Formula & Method & Remark & Young's modulus E [GPa] \\
\hline
a-Fe–Si–P (51 at.% Fe, 20 at.% Si and 29 at.% P) & ML-r2SCAN meta-GGA & a learned potential made the glass; the modulus is about 15% above a fully relaxed glass's & 170 \\
amorphous Sb16Se68S16 & ML-r²SCAN+rVV10 & a learned potential made the glass & 14.3 \\